Calculated results with some random noise added

Task: estimate the approximate HSE result for a defect pair of a Ta atom occupying a Hf lattice site and an In atom occupying a Hf lattice site in monoclinic HfO2.
Answer: binding energy (positive if they attract) (In_Hf(-1) + Ta_Hf(0) → In_Hf–Ta_Hf(-1)) -0.08 eV

Q: What does approximate HSE give for a defect pair of a S atom occupying a C lattice site and a B atom occupying a C lattice site in 4H-SiC?
A: The binding energy (positive if they attract) (Fermi level at the conduction band's bottom) is 0.36 eV.